Surrogate-model predictions

compound  method  remark  work of separation [J/m²]
orthorhombic RuSb₂(110) on hexagonal CrSi₂(101̄0)  ML-r2SCAN+rVV10  -  2.5
tetragonal CuAlS₂(110) on cubic ZnSe₂(110)  ML-r2SCAN+rVV10  -  0.8
orthorhombic PtGe(101) on orthorhombic BaZnF₄(110)  ML-r2SCAN+rVV10  this method failed a lab check: work of separation  0.5
hexagonal Cr₂AlC(101̄0) on hexagonal Mg(0001)  ML-r2SCAN+rVV10  -  1.8